Estimates for ideal, clean interfaces

Formula	Theory	Remark	Work of separation [J/m²]
tetragonal YSi2(001) grown on cubic RuSi(110)	ML-r²SCAN+rVV10	this method failed a lab check: work of separation	2.93
tetragonal CoSn2(100) grown on CrB-type TaB(010)	ML-r²SCAN+rVV10	-	3.33
NiAl(110) bonded to V-terminated V3Si(111)	ML-r²SCAN+rVV10	this method has passed no lab check, and failed one on pairs that react	3.59
rhombohedral Bi(0001) grown on cubic KZnF3(100)	ML-r²SCAN+rVV10	this method failed a lab check: work of separation	0.4
CsCl-type PrMg(110) grown on trigonal Si3N4(10-10)	ML-r²SCAN+rVV10	this method failed a lab check: work of separation	3.08
R-3m Al4C3(0001) on P63mc MgTe(10-10)	ML-r²SCAN+rVV10	-	0.46
tetragonal Mn3Ga(001) grown on hexagonal Zn(0001)	ML-r²SCAN+rVV10	-	2.71
orthorhombic Rb2PtS2(001) grown on t-ZrO2(100)	ML-r²SCAN+rVV10	-	0.39